Surrogate-model predictions

surrogate HSE06 gives Mo on Hf's site next to Sr on Hf's site in monoclinic HfO2 (remark: shallow levels aren't counted) a E(0/-1) − E_VBM of 3.09 eV.